Estimates, from a fitted model

# ML-estimated Debye temperature θ_D [K]; ML-estimated highest phonon frequency [cm⁻¹]
CeSi2Ta2N (P4/mmm) 340, 590
LaScSb 250, 206
TaReGe 300, 270
Mn2.0425Cr0.1075P2Ir5 270, 410
Nb4YbP12 500, 497
Ho2NbO2 340, 473
Ba2BHN2 230, 2498
Bi1.95Sn0.05O3 230, 638
LiS3O9 310, 1390
YTeAu (P-62m) 200, 175
AlMgFe4 440, 368
SrTa8As2S18 280, 441
Gd4In2O9 (Pbcn) 380, 627
Nb3CrTe6 220, 269
TiTaVRu 340, 305
MnAl0.7Ga0.3Sn 310, 299
H7AuO6N4 230, 3238
PrCu2In2 240, 197
FeBi 200, 199
AlMn2 580, 355
Ta13Co3Si6Ge3 370, 450
DyNi4Al8 510, 405
Sr0.8PPt3Au0.2 220, 373
Ta0.98Zr0.02 260, 183
HfNbTiCrZr 240, 281
ScSeO4F (Pnma) 390, 997
Co0.9K0.1 360, 323
RbZrAgTe3 150, 191
HoMn3 310, 252
PrIr2B2C 350, 1172
ErV2Ge2 350, 305
Eu5Cu11Sn8 230, 210